Machine-learning estimates, not calculations

Fm-3m PbS(110) on Pnma YAlO3(100) | ML-predicted r²SCAN+rVV10 | work of separation (WoS) 0.8 J m⁻²
cubic GaSb(100) covered by tetragonal TaRu(101) | ML-predicted r²SCAN+rVV10 (remark: this method failed a lab check: work of separation) | work of separation (WoS) 2.43 J m⁻²
Pm-3m MgPd(100) on Fm-3m CaO(100) | ML-predicted r²SCAN+rVV10 (remark: this method failed a lab check: work of separation) | work of separation (WoS) 0.92 J m⁻²
cubic GaP(100) covered by monoclinic InGa3N4(010) [wurtzite (11-20)] | ML-predicted r²SCAN+rVV10 | work of separation (WoS) 1.8 J m⁻²
tetragonal Cu2CdSnS4(103) covered by trigonal Ti3O(10-11) | ML-predicted r²SCAN+rVV10 (remark: this method failed a lab check: work of separation) | work of separation (WoS) 3.38 J m⁻²
orthorhombic PtF4(110) covered by orthorhombic Pd3Te2(110) | ML-predicted r²SCAN+rVV10 (remark: this method failed a lab check: work of separation) | work of separation (WoS) 1.4 J m⁻²
tetragonal CoPt(001) covered by tetragonal Zr3Ge(100) | ML-predicted r²SCAN+rVV10 | work of separation (WoS) 4.53 J m⁻²
cubic LiI(110) covered by monoclinic NbSe3(001) | ML-predicted r²SCAN+rVV10 (remark: this method failed a lab check: work of separation) | work of separation (WoS) 0.28 J m⁻²